{"compound": "Pd₂AuZn₄", "space_group": "I4/mmm, tetragonal", "method": "ML-r2SCAN", "least unscreened plasma energy over polarisations [eV]": 5.61}
{"compound": "TiTe₄", "space_group": "P4/mcc, tetragonal", "method": "ML-r2SCAN+rVV10", "least unscreened plasma energy over polarisations [eV]": 1.55}
{"compound": "AuRhTe₄", "space_group": "P2/m, monoclinic", "method": "ML-r2SCAN+rVV10", "least unscreened plasma energy over polarisations [eV]": 1.47}
{"compound": "Y₃Ni₂Al₇", "space_group": "Cmmm, orthorhombic", "method": "ML-r2SCAN", "least unscreened plasma energy over polarisations [eV]": 2.35}
{"compound": "ordered NbMg₀.₅Zn₁.₅", "space_group": "R3m, rhombohedral", "method": "ML-r2SCAN", "least unscreened plasma energy over polarisations [eV]": 2.43}
{"compound": "KGd₂H₂S₂", "space_group": "I4/mmm, tetragonal", "method": "ML-r2SCAN", "least unscreened plasma energy over polarisations [eV]": 0.76}
{"compound": "MnRhCuAu", "space_group": "I4̄m2, tetragonal", "method": "ML-r2SCAN", "least unscreened plasma energy over polarisations [eV]": 3.50}
{"compound": "Ca₂YPd₉", "space_group": "R3̄m, rhombohedral", "method": "ML-r2SCAN", "least unscreened plasma energy over polarisations [eV]": 2.64}
{"compound": "Sr₄Sn₈Ir₃Pt₂Rh₂", "space_group": "Cmmm, orthorhombic", "method": "ML-r2SCAN", "least unscreened plasma energy over polarisations [eV]": 2.43}
{"compound": "Ca₂Pd₂Al", "space_group": "Immm, orthorhombic", "method": "ML-r2SCAN", "least unscreened plasma energy over polarisations [eV]": 2.96}
{"compound": "WFeB₄", "space_group": "P6̄m2, hexagonal", "method": "ML-r2SCAN", "least unscreened plasma energy over polarisations [eV]": 1.86}
{"compound": "Ag₂Au₃Sb", "space_group": "Cmmm, orthorhombic", "method": "ML-r2SCAN", "least unscreened plasma energy over polarisations [eV]": 5.84}
{"compound": "Sc₃Mg₄Co", "space_group": "P4/mmm, tetragonal", "method": "ML-r2SCAN", "least unscreened plasma energy over polarisations [eV]": 2.80}
{"compound": "BaLa₂₃Mo₆Se₃₈", "space_group": "P6̄, hexagonal", "method": "ML-r2SCAN", "least unscreened plasma energy over polarisations [eV]": 0.36}
{"compound": "NaNb3N4", "space_group": "P-3m1", "method": "ML-r2SCAN", "least unscreened plasma energy over polarisations [eV]": 1.18}
{"compound": "LaPd₄In₂Sn", "space_group": "R3̄m, rhombohedral", "method": "ML-r2SCAN", "least unscreened plasma energy over polarisations [eV]": 3.98}
{"compound": "La3BaAg4", "space_group": "P4/mmm", "method": "ML-r2SCAN", "least unscreened plasma energy over polarisations [eV]": 4.09}
{"compound": "La₈Si₅As", "space_group": "Cmcm, orthorhombic", "method": "ML-r2SCAN", "least unscreened plasma energy over polarisations [eV]": 1.24}
{"compound": "Cu₁₀AgIr₅", "space_group": "Cmmm, orthorhombic", "method": "ML-r2SCAN", "least unscreened plasma energy over polarisations [eV]": 3.43}
{"compound": "Zn₆In₂Si₉Ag₆Pd₁₆", "space_group": "P31m, trigonal", "method": "ML-r2SCAN", "least unscreened plasma energy over polarisations [eV]": 3.15}
{"compound": "V₂W₄Mo", "space_group": "R3̄m, rhombohedral", "method": "ML-r2SCAN", "least unscreened plasma energy over polarisations [eV]": 6.06}
{"compound": "CaAsIrGa₂", "space_group": "P4/nmm, tetragonal", "method": "ML-r2SCAN", "least unscreened plasma energy over polarisations [eV]": 3.25}
{"compound": "Mg₂Ba₄Cu₃", "space_group": "C2/m, monoclinic", "method": "ML-r2SCAN", "least unscreened plasma energy over polarisations [eV]": 2.07}
{"compound": "Er₁₂Al₆In₅Ga₁₂Si", "space_group": "Pm, monoclinic", "method": "ML-r2SCAN", "least unscreened plasma energy over polarisations [eV]": 2.03}